Estimated by a model fitted to DFT

Within ML-predicted HSE, the B_Ge–S_O complex in rutile GeO₂ is found to have a binding energy (positive if they attract) (B_Ge(-1) + S_O(0) → B_Ge–S_O(-1)) of 0.86 eV.